Surrogate-model predictions for real and hypothetical materials (not first-principles results):

ML-r2SCAN run on CdGaAlS4(001) in I-4 finished: ionization potential = 6.4 eV
ML-r2SCAN+rVV10 run on ML TiS3 supported on TiTe2 finished: W_ad (unrelaxed) = 0.3 J/m^2
ML-r2SCAN+rVV10 run on LaInSbAs in P21/m finished: bulk modulus B_0 = 57 GPa
an ML model of a dielectric-dependent hybrid + spin-orbit coupling run on SrGeO3–LaAl0.5Sc0.5O3 heterointerface, strained to SrTiO3 (001) (remark: this method failed a lab check) finished: VBM of SrGeO3 relative to LaAl0.5Sc0.5O3 = 0.0 eV
ML-r2SCAN run on NdNi2B2C in I4/mmm finished: ω_p = 4.7 eV
ML-r2SCAN run on Pt2O(SO4) in I41/a finished: ΔH_f = -0.7 eV per atom
ML-r2SCAN run on Sc2Sb in contact with 4H-SiC(000-1) finished: interfacial energy = 1.2 J/m^2
ML-r2SCAN run on Sc4O2S(100) in Cmcm finished: workfunction = 3.1 eV
ML-HSE06 run on Ca4TeS3 in Pm finished: estimated electronic band gap = 2.3 eV
ML-HSE06 + spin-orbit coupling run on In0.25Al0.5625Ga0.1875As/In0.125Al0.1875Ga0.6875As on GaAs(110) (remark: this method failed a lab check) finished: CBM of In0.125Al0.1875Ga0.6875As relative to In0.25Al0.5625Ga0.1875As = -0.1 eV
ML-HSE06 run on CuNbO2(10-11) in P63/mmc, from the bulk band edges finished: ionization potential = 4.4 eV
ML-r2SCAN with hybrid band edges run on amorphous AlYO3 on InAs (remark: a learned potential made the glass; this method failed a lab check) finished: conduction band discontinuity (AlYO3 relative to InAs) = 3.5 eV
ML-r2SCAN run on Hf3Ti2TaN6 in Amm2 finished: estimated electronic band gap = 0.0 eV
ML-r2SCAN run on ZnInRhO4(121) in Imma, from the bulk band edges finished: ionization potential = 5.2 eV
ML-r2SCAN+rVV10 run on Ag(111) on V-ended V3Si(001) (A15 structure) (remark: this method failed a lab check) finished: W_sep = 2.6 J/m^2
ML-r2SCAN run on Sc8Ni3OSe3 in F-43m finished: estimated electronic band gap = 0.0 eV